Estimated by a model fitted to DFT

[estimated r2SCAN+rVV10] I41/amd Mo2N(001) covered by P63/mmc PdTe(10-10): work of separation = 2.02 J m⁻²
[estimated r2SCAN+rVV10] Cmcm AgCuS(010) covered by Pm-3m YB6(110) (remark: this method failed a lab check: work of separation): work of separation = 1.52 J m⁻²